Estimates from a network trained on simulations for possibly hypothetical materials:

We ran ML-r²SCAN+rVV10 on a film of vanadium (110) on Nb-terminated niobium diboride (0001) (aluminium diboride structure) (remark: this method failed a lab check) and found that its work of separation is 5.45 J/m².

We ran ML-r²SCAN+rVV10 on La(001) on SrHfO3(001) (orthorhombic perovskite structure) (remark: this method failed a lab check) and found that its work of separation is 1.51 J/m².

When a film of cadmium (0001) on V-terminated vanadium diboride (0001) (aluminium diboride structure) is calculated with ML-r²SCAN+rVV10 (remark: this method failed a lab check), the work of separation is 2.96 J/m².

We ran ML-r²SCAN+rVV10 on a film of rhenium (0001) on Sn-terminated strontium stannate (010) (orthorhombic perovskite structure) (remark: this method failed a lab check) and found that its work of separation is 2.39 J/m².

We ran ML-r²SCAN+rVV10 on a film of CuAu (101) on La-terminated lanthanum oxyorthosilicate (010) (X1 oxyorthosilicate structure) (remark: this method failed a lab check) and found that its work of separation is 0.84 J/m².

When a film of rhodium (001) on tantalum pentoxide (100) (B-type pentoxide structure) is calculated with ML-r²SCAN+rVV10 (remark: this method failed a lab check), the work of separation is 1.55 J/m².

We ran ML-r²SCAN+rVV10 on a film of iron (110) on calcium stannate (001) (orthorhombic perovskite structure) (remark: this method failed a lab check) and found that its work of separation is 2.58 J/m².

We ran ML-r²SCAN+rVV10 on Fe(110) on TiSi2(111) (C54 structure) (remark: this method failed a lab check) and found that its work of separation is 3.76 J/m².

We ran ML-r²SCAN+rVV10 on a film of indium (101) on strontium oxide (110) (rock salt structure) (remark: this method failed a lab check) and found that its work of separation is 1.27 J/m².

When a film of lead (001) on N-terminated ditantalum nitride (11−21) (ε-Fe2N structure) is calculated with ML-r²SCAN+rVV10 (remark: this method failed a lab check), the work of separation is 0.94 J/m².

When a film of rhodium (001) on molybdenum disilicide (101) (molybdenum disilicide structure) is calculated with ML-r²SCAN+rVV10 (remark: this method failed a lab check), the work of separation is 5.10 J/m².

We ran ML-r²SCAN+rVV10 on Al(111) on SnO(001) (litharge structure) (remark: this method failed a lab check) and found that its work of separation is 0.62 J/m².

When a film of aluminum (111) on Mo-terminated dimolybdenum boride (001) (CuAl2 structure) is calculated with ML-r²SCAN+rVV10 (remark: this method failed a lab check), the work of separation is 4.05 J/m².

We ran ML-r²SCAN+rVV10 on Re(0001) on Nb-ended NbB2(0001) (aluminium diboride structure) (remark: this method failed a lab check) and found that its work of separation is 5.77 J/m².

We ran ML-r²SCAN+rVV10 on Ni(111) on TiC(001) (rock salt structure) (remark: this method failed a lab check) and found that its work of separation is 3.44 J/m².

When a film of rhodium (111) on niobium carbide (001) (rock salt structure) is calculated with ML-r²SCAN+rVV10 (remark: this method failed a lab check), the work of separation is 3.66 J/m².

We ran ML-r²SCAN+rVV10 on a film of gold (111) on niobium pentoxide (111) (B-type pentoxide structure) (remark: this method failed a lab check) and found that its work of separation is 0.55 J/m².

When Ru(0001) on Ti-ended Ti5Si3(0001) (Mn5Si3 structure) is calculated with ML-r²SCAN+rVV10 (remark: this method failed a lab check), the work of separation is 4.52 J/m².

We ran ML-r²SCAN+rVV10 on a film of ruthenium (0001) on nickel germanide (111) (MnP structure) (remark: this method failed a lab check) and found that its work of separation is 3.73 J/m².

We ran ML-r²SCAN+rVV10 on a film of rhodium (111) on zirconium carbide (001) (rock salt structure) (remark: this method failed a lab check) and found that its work of separation is 3.57 J/m².

When a film of hafnium (0001) on vanadium nitride (110) (rock salt structure) is calculated with ML-r²SCAN+rVV10 (remark: this method failed a lab check), the work of separation is 4.63 J/m².

We ran ML-r²SCAN+rVV10 on Au(001) on YTaO4(−111) (M′-fergusonite structure) (remark: this method failed a lab check) and found that its work of separation is 0.65 J/m².

When a film of ruthenium aluminide (110) on molybdenum dioxide (−101) (tugarinovite structure) is calculated with ML-r²SCAN+rVV10 (remark: this method failed a lab check), the work of separation is 2.05 J/m².

We ran ML-r²SCAN+rVV10 on a film of CuAu (101) on N-terminated tantalum nitride (11−21) (ε-TaN structure) (remark: this method failed a lab check) and found that its work of separation is 2.16 J/m².

We ran ML-r²SCAN+rVV10 on Ag(001) on Y-ended YB2(0001) (aluminium diboride structure) (remark: this method failed a lab check) and found that its work of separation is 2.55 J/m².

When a film of antimony (0001) on V-terminated trivanadium silicide (111) (A15 structure) is calculated with ML-r²SCAN+rVV10 (remark: this method failed a lab check), the work of separation is 2.24 J/m².

We ran ML-r²SCAN+rVV10 on Au(001) on SrMoO4(112) (scheelite structure) (remark: this method failed a lab check) and found that its work of separation is 0.57 J/m².

When a film of silver (001) on ditantalum silicide (101) (CuAl2 structure) is calculated with ML-r²SCAN+rVV10 (remark: this method failed a lab check), the work of separation is 2.68 J/m².

We ran ML-r²SCAN+rVV10 on Au(001) on Ti2N(110) (anti-rutile structure) (remark: this method failed a lab check) and found that its work of separation is 3.49 J/m².

We ran ML-r²SCAN+rVV10 on a film of ruthenium (0001) on lithium niobate (11−20) (lithium niobate structure) (remark: this method failed a lab check) and found that its work of separation is 1.63 J/m².

We ran ML-r²SCAN+rVV10 on a film of titanium aluminide (101) on La-terminated lanthanum oxyorthosilicate (010) (X1 oxyorthosilicate structure) (remark: this method failed a lab check) and found that its work of separation is 1.29 J/m².